# Predictions of a model fitted to DFT for possibly hypothetical materials

## a-SiO₂ with an Ir₃Ta overlayer
ML-r²SCAN results
remark: a learned potential made the glass
unrelaxed work of separation: 1.03 J/m²

## Au (110) (Fm-3m) on top of GeF₂ (101) (P2₁2₁2₁)
ML-r²SCAN+rVV10 with HSE06 band edges results
remark: this method failed a lab check
electron barrier: 2.48 eV

## ordered Hf₀.₄Ti₁.₆SN (No. 64), neutral missing N atom, under nitrogen-rich conditions
ML-r²SCAN results
formation energy: 3.40 eV

## InLaSrO₄ (No. 29)
ML-r²SCAN results
mean electron effective mass: 0.48 m_e

## Al₂CdTe₄ (No. 82), As-on-Te substitution, growth conditions giving the lowest defect formation energy
ML-r²SCAN+rVV10 with HSE06 band edges results
remark: further charges may be stable
formation energy with Fermi level in mid gap: 0.52 eV

## Ag3PS4 (P2/c), P and S on each other's sites, charge: 0
ML-r²SCAN results
energy to exchange two nearby atoms: 3.50 eV

## amorphous Si54Y28Mg18 oxide
ML-r²SCAN results
remark: a learned potential made the glass
estimated gap with tail states: 4.60 eV

## B₈₂Y₁₈ glass (2.395 g/cc)
ML-r²SCAN results
remark: a learned potential made the glass
static dielectric constant: 17.5

## La₀.₆₆B₀.₂₆Ge₀.₀₈O₁.₅₄ glass
ML-r²SCAN results
remark: a learned potential made the glass
static dielectric constant: 19.3

## CrIn₂ScO₆ (No. 146)
ML-r²SCAN+U+rVV10 results
estimated band gap: 2.66 eV

## In₃AgHo₂ (No. 156)
ML-r²SCAN results
remark: 4f levels left out
estimated band gap: 0.00 eV

## interface of Ge with In₀.₁₂₅Al₀.₅Ga₀.₃₇₅As (substrate: AlAs₀.₄₃₇₅P₀.₅₆₂₅(001))
ML-HSE06 with spin–orbit coupling results
remark: this method failed a lab check
electron barrier from the first layer into the second: 0.07 eV

## C₂₆H₂₆O₂ (No. 2)
ML-r²SCAN+rVV10 results
hole mass: 7.5 m_e

## a-MgO₀.₈₆N₀.₁/monolayer MoS₂
ML-r²SCAN with hybrid band edges results
remark: a learned potential made the glass; this method failed a lab check
electron barrier: 2.45 eV

## Nb₂AlC (0001) (P6₃/mmc) on top of Ba₃P₂O₈ (0001) (R-3m)
ML-r²SCAN+rVV10 with HSE06 band edges results
remark: this method failed a lab check
electron barrier: 2.90 eV

## YPt₃/CdTe (110) Schottky junction
ML-r²SCAN results
interface energy: 0.46 J/m²